ML-r²SCAN predicts that cubic Ta2MoFe (Fm-3m, #225) has a shear elastic modulus of 103 GPa.
ML-r2SCAN+rVV10 gives the CoAl(110) [Pm-3m]/SbI3(0001) [R-3] interface (remark: this method failed a lab check) a separation work of 0.72 J/m2.